Surrogate-model predictions

Crystal & Space group & System & Method & Remark & Result \\
\hline
4H-SiC & P63mc & S on Si's site next to interstitial F & ML-HSE06 & - & pairing energy (Fermi level at the conduction band minimum, positive = bound) 0.76 eV \\
zircon (ZrSiO$_{4}$) & - & Co$_\text{i}$–Be$_\text{Zr}$ pair & estimated HSE06 & - & pairing energy (Be$_\text{Zr}^{2-}$ + Co$_\text{i}^{-}$ -> (Be$_\text{Zr}$-Co$_\text{i}$)$^{3-}$, positive = bound) 0.3 eV \\
theta-alumina & - & Si$_\text{Al}$–Li$_\text{Al}$ pair & ML-estimated HSE06 & - & pairing energy (Li$_\text{Al}^{0}$ + Si$_\text{Al}^{+}$ -> (Li$_\text{Al}$-Si$_\text{Al}$)$^{+}$, positive = bound) 0.22 eV \\
monoclinic gallium oxide & - & Cu$_\text{i}$–S$_\text{O}$ pair & ML-estimated HSE06 & - & pairing energy (S$_\text{O}^{0}$ + Cu$_\text{i}^{+}$ -> (S$_\text{O}$-Cu$_\text{i}$)$^{+}$, positive = bound) 0.34 eV \\
ferroelectric orthorhombic hafnium oxide & - & Hf$_\text{i}$–N$_\text{O}$ pair & estimated HSE06 & shallow levels aren't counted & (2-/3-) level relative to the valence band maximum 5.43 eV \\
hexagonal germanium dioxide & - & Ni$_\text{i}$–Y$_\text{Ge}$ pair & surrogate HSE06 & - & pairing energy (Y$_\text{Ge}^{0}$ + Ni$_\text{i}^{2+}$ -> (Y$_\text{Ge}$-Ni$_\text{i}$)$^{2+}$, positive = bound) 1.12 eV \\
La2O3 & P-3m1 & As migration by the interstitial mechanism, hexagonal, charge +5 & estimated HSE06 & - & migration barrier 1.97 eV \\
wurtzite GaN & P63mc & Ge on Ga's site next to interstitial vanadium (V, which isn't a vacancy) & estimated HSE06 & - & pairing energy (Ge$_\text{Ga}^{+}$ + vanadium$_\text{i}^{+}$ -> (Ge$_\text{Ga}$-vanadium$_\text{i}$)$^{2+}$, positive = bound) -0.37 eV \\
2H-tungsten diselenide & - & Se$_\text{i}$–Sr$_\text{W}$ pair & estimated HSE06 & - & pairing energy (Sr$_\text{W}^{3-}$ + Se$_\text{i}^{0}$ -> (Sr$_\text{W}$-Se$_\text{i}$)$^{3-}$, positive = bound) 0.28 eV \\
zincblende Si$_{0.5}$Ge$_{0.5}$ & F$\bar{4}$3m & K$_\text{i}$–Ru$_\text{Si}$ pair, long-range-ordered alloy & estimated HSE06 & - & pairing energy (Ru$_\text{Si}^{-}$ + K$_\text{i}^{+}$ -> (Ru$_\text{Si}$-K$_\text{i}$)$^{0}$, positive = bound) 0.62 eV \\
zirconium nitride & Fm$\bar{3}$m & B$_\text{i}$ migration, rock-salt & ML-estimated r2SCAN & - & migration barrier 1.5 eV \\
bixbyite In2O3 & Ia-3 & Te on O's site next to a vacancy of O & ML-HSE06 & shallow levels aren't counted & (6+/4+) level relative to the valence band maximum 0.24 eV \\